Machine-learning estimates, not calculations

Compound; Space group; System; Functional; Remark; Result
4H-SiC; -; nearest-neighbor In_C–Pd_C pair; estimated HSE; shallow levels aren't counted; E(1+/0) - E_VBM 1.34 eV
diamond (C); -; nearest-neighbor Be_C–Be_i pair; ML-HSE; shallow levels aren't counted; E(1+/0) - E_VBM 0.62 eV
wurtzite GaN; P63mc; S on N's site next to interstitial F; ML-HSE; -; pair binding energy (neutral pair from neutral constituents, isolated defects minus complex) 3.19 eV
monoclinic HfO2; P21/c; interstitial Cr next to interstitial Mn; ML-predicted HSE; shallow levels aren't counted; E(6+/5+) - E_VBM 1.38 eV
theta-Al2O3; -; nearest-neighbor Si_Al–C_i pair; ML-predicted HSE; -; pair binding energy (Si_Al¹⁺ + C_i²⁺ → (Si_Al-C_i)³⁺, isolated defects minus complex) -0.86 eV
alpha-quartz SiO2; -; nearest-neighbor Br_O–Cd_Si pair; ML-estimated HSE; -; pair binding energy (Br_O¹⁻ + Cd_Si²⁻ → (Br_O-Cd_Si)³⁻, isolated defects minus complex) -0.18 eV
diamond-cubic Ge; -; nearest-neighbor Cl_Ge–F_i pair; ML-estimated HSE; -; pair binding energy (neutral pair from neutral constituents, isolated defects minus complex) 1.7 eV
HfZrO4; Pc; Ga on Zr's site next to La on Zr's site, an ordered alloy; ML-predicted HSE; shallow levels aren't counted; E(0/2−) - E_VBM 1.29 eV